{"compound": "amorphous As52Al41Ta4Sr3 oxide", "method": "ML-r2SCAN", "remark": "a learned potential made the glass", "predicted electronic gap counting tail states [eV]": 3.6}